Estimates, from a fitted model

Columns: ML-estimated band gap [eV]; ML-estimated rigidity modulus [GPa]; ML-estimated ΔH_f [eV/atom]
BaSrSi0.1Ge0.9Se4 (P21/m) 2.45, 16.2, -1.5
Cu2Si0.75Sn0.25S3 1.90, 31.7, -0.53
AuKO3 (C2/m) 2.29, 16.7, -0.66
OS 3.51, 6.5, -0.9
DyBr0.9Cl0.1O 5.32, 28.6, -3.3
Pb0.5Sn0.5O (P63mc) 1.50, 20.9, -1.3
Cu2CdSnTeS3 (P1) 1.24, 21.9, -0.45
Bi3Ge2S8I 1.47, 17.9, -0.38
CoAlTb2O6 2.66, 106, -3.2
Ho1.88Er0.12SSe2 2.02, 33.3, -2.2
LiCd0.95Zn0.05P 1.36, 39.9, -0.57
CuGa0.1In0.9Te2 1.02, 20.1, -0.33
Cd0.926Lu0.0066Al0.0594Te1.008 1.60, 14.0, -0.51
SrB5.64Si0.36 1.25, 121, -0.46
In4ZnS7 2.36, 24.4, -0.76
Yb0.08Sc1.92O3 5.64, 88, -4.0
TeBr2 1.91, 7.5, -0.32
GdRbMg2GeS6 3.23, 19.4, -1.5
VAs0.5Sb1.5NCl14 2.25, 4.88, -0.74
Ta2PtS6 0.74, 29.9, -0.9
Sn1.2Pb0.8SbS2I3 1.55, 10.4, -0.43
Ge0.9Si0.1O2 5.14, 36.4, -2.1
CsPbI2.3Cl0.7 (Pnma) 1.99, 7.0, -1.2
InSb2S4Br0.4Cl0.6 1.81, 16.1, -0.52
Mg3S4 3.08, 31.1, -1.4
KNbCuSe4 1.27, 12.0, -0.9
KSiLiSe3 2.90, 10.1, -1.1
NiAsO3 3.40, 53, -1.4
Rb2Si2Mg3S8 4.22, 16.3, -1.5
K6Ta3.3Nb0.7S22 1.96, 10.5, -1.0
AgBBiS3 1.66, 15.3, -0.33
EuKSe2 1.49, 17.7, -1.8